Provenance: each value below was estimated by a machine-learned model emulating the named method, and none was calculated or measured. Some random noise has been added.

The value we adopt for the surrogate r²SCAN+rVV10 interfacial work of separation (both surfaces relaxed, impurity retained by the one that binds it more strongly) of an interface holding aluminum at a coverage of 0.50 ML between Mo(110) and TiN(110) (remark: this method has passed no lab check, and failed one on pairs that react) is about 3.37 J/m^2.
With the surrogate HSE06 functional, the binding energy of the complex (energy released on pairing) for neutral defects for the N_i–Ag_Si center in diamond cubic elemental silicon works out to 1.3 eV.
According to surrogate r²SCAN, the bulk-to-interface segregation energy for an extra molybdenum atom between lattice sites at the plane of contact between C49-TiSi2 and SiGe(100) (remark: an idealized interface) equals -2.6 eV.
Here the work of separation after relaxation for Cu3Au(111) on rutile-structured TiO2(110) with 0.56 ML of sulfur where the two meet (remark: this method failed a lab check: a work of adhesion's change between two substrates) is given by surrogate r²SCAN+rVV10 as about 0.74 J/m^2.
For interstitial gold attached to a vacancy whose nearest neighbours include two Te in germanium (Ge) (remark: all defects neutral), surrogate HSE06 gives the incremental interstitial binding energy as 3.0 eV.
Based on surrogate r²SCAN, the segregation energy (energy change on moving the dopant from inside the semiconductor to its most stable interface site) for one nitrogen atom in an interstitial position at the junction of Os and Si(100) (remark: an idealized interface) is estimated at about -2.35 eV.
This section concerns Ni(111) on Hf-terminated SrHfO3(010) with 1.2e15 hydrogen atoms per square centimetre trapped beneath the film (remark: not checked against measurements), whose impurity-modified work of separation in surrogate r²SCAN is about 0.28 J/m^2.
Q: What is the surrogate r²SCAN+rVV10 work of separation (relaxed, with the impurity staying on whichever surface gives the lower energy) for Cr(110) on NbB(111) with 3.2 atoms of boron per square nanometre trapped beneath the film (remark: this method has passed no lab check, and failed one on pairs that react)? A: about 4.6 J/m^2.
Within surrogate r²SCAN+rVV10, the relaxed separation energy per unit area for the In(101)-on-B-terminated MgB2(0001) interface carrying 9.5 chromium atoms per square nanometre (remark: this method has passed no lab check, and failed one on pairs that react) comes to 2.60 J/m^2.
If you need the complex binding energy (neutral pair from neutral constituents, isolated defects minus complex) for the (La_{B} + Zr_{i}) complex in zinc-blende BN, surrogate HSE06 gives -0.11 eV.
The predicted minimum segregation energy (interface minus semiconductor interior, at the most favourable site) for a single nickel interstitial at the Si(111) face beneath a layer of YIn (remark: an idealized interface), using surrogate r²SCAN, is -1.7 eV.
With exchange and correlation described by surrogate r²SCAN+rVV10, the work of separation (relaxed separated slabs minus the joined interface, per unit area, with the impurity on its preferred side) for the Mo(110)/LaAlO3(10-14) stack with carbon at an areal density of 8.6 nm^-2 between the layers (remark: this method failed a lab check: a work of adhesion's change between two substrates) is about 0.99 J/m^2.
This section concerns the Sc(0001)/bixbyite-structured In2O3(110) interface after the addition of boron impurities at 1.0e15 cm⁻² (remark: this method failed a lab check: a work of adhesion's change between two substrates), whose work of adhesion (energy per area to part the interface into relaxed surfaces, leaving the impurity where the energy is lower) in surrogate r²SCAN+rVV10 is 4.6 J/m^2.
Within surrogate HSE06, the binding energy (energy released on pairing) for neutral pair from neutral constituents for Ta on Ca's site next to Te on F's site in CaF2 (Fm-3m) comes to 6.5 eV.
The relaxed separation energy per unit area that surrogate r²SCAN assigns to a film of Mg(0001) on V-terminated V3Si(001) with 7.3 aluminum atoms per square nanometre at the interface (remark: not checked against measurements) is 1.5 J/m^2.
The table lists the surrogate HSE06 pair stabilization energy (energy saved by combining two neutral defects into a neutral complex) for a single zirconium adatom next to scandium at a site normally held by Te in single-layer MoTe2 as -0.4 eV.
